Estimates for ideal, clean interfaces

ML-r2SCAN+rVV10 gives the trigonal Sb2Te(0001)/monoclinic tantalum pentoxide (100) interface (remark: this method failed a lab check: work of separation) a separation work of 0.3 J/m^2.
ML-r2SCAN+rVV10 gives the 3C-Ag(100)/orthorhombic germanium monosulfide (100) interface (remark: this method failed a lab check: work of separation) a separation work of 1 J/m^2.
ML-r2SCAN+rVV10 predicts that the rhombohedral trinickel diselenide (10-11)/cubic PtAl(100) interface has a separation work of 1.5 J/m^2.
ML-r2SCAN+rVV10 predicts that P-3m1 Co2AlSi2(11-20) on Pm-3m VIr3(111) has a separation work of 4.4 J/m^2.
ML-r2SCAN+rVV10 predicts that C2/m CuAl(10-1) on P4/mmm PdHg(101) has a separation work of 2.5 J/m^2.
ML-r2SCAN+rVV10 predicts that the rhombohedral Bi4Se3(0001)/tetragonal tetrapalladium sulfide (110) interface has a separation work of 2 J/m^2.
ML-r2SCAN+rVV10 gives the tetragonal titanium trialuminide (101)/B2 TbZn(100) interface a separation work of 3.1 J/m^2.
ML-r2SCAN+rVV10 gives the orthorhombic chrome carbide (100)/tetragonal zinc gallium selenide (100) interface (remark: this method failed a lab check: work of separation) a separation work of 1.9 J/m^2.
ML-r2SCAN+rVV10 predicts that the titanium disilicide (010) (Cmcm)/orthorhombic platinum monogermanide (001) interface has a separation work of 2.7 J/m^2.
ML-r2SCAN+rVV10 gives the titanium disilicide (010) (Cmcm)/cubic hafnium carbide (100) interface a separation work of 2.6 J/m^2.
ML-r2SCAN+rVV10 predicts that the NaCl-type indium monotelluride (100)/monoclinic neodymium disulfide (100) interface (remark: this method failed a lab check: work of separation) has a separation work of 0.5 J/m^2.
ML-r2SCAN+rVV10 predicts that the cubic erbium antimonide (100)/spinel zinc chromite (100) interface (remark: this method failed a lab check: work of separation) has a separation work of 2.1 J/m^2.
ML-r2SCAN+rVV10 gives the AlB2-type ThNi2(0001)/tetragonal RuIn3(101) interface (remark: this method failed a lab check: work of separation) a separation work of 3.1 J/m^2.
ML-r2SCAN+rVV10 predicts that P6/mmm YCo5(0001) on R-3c CaCO3(0001) (remark: this method failed a lab check: work of separation) has a separation work of 1 J/m^2.
ML-r2SCAN+rVV10 predicts that P63/mmc Hf(0001) on Pnma K2SO4(100) (remark: this method failed a lab check: work of separation) has a separation work of 0.6 J/m^2.
ML-r2SCAN+rVV10 gives the tetragonal Y2BiO2(001)/tetragonal barium titanate (110) interface (remark: this method failed a lab check: work of separation) a separation work of 1.8 J/m^2.